Surrogate-model predictions for materials that may not exist.

[ML-DFT (r2SCAN)] Ti5Mg2Hf (I4/mmm): energy of the lowest-lying plasmon = 15 eV
[ML-DFT (r2SCAN)] Al2Ru6Zr (P-3m1, No. 164): energy of the lowest-lying plasmon = 19 eV
[ML-DFT (r2SCAN)] LaTa2Si2Ni (P-6m2, No. 187): energy of the lowest-lying plasmon = 16 eV
[ML-DFT (r2SCAN)] TiNb4ZnGaC (R-3m): energy of the lowest-lying plasmon = 19 eV
[ML-DFT (r2SCAN)] Hf7Bi2B7Rh22 (Cmcm, No. 63): energy of the lowest-lying plasmon = 16 eV
[ML-DFT (r2SCAN)] Pd3Sc2Ba (P4/mmm, No. 123): energy of the lowest-lying plasmon = 10 eV
[ML-r2SCAN+rVV10] Bi3Y2Sr (Immm, No. 71): energy of the lowest-lying plasmon = 13 eV
[ML-r2SCAN+rVV10] Pb6Bi3O2 (I4/mmm): energy of the lowest-lying plasmon = 12 eV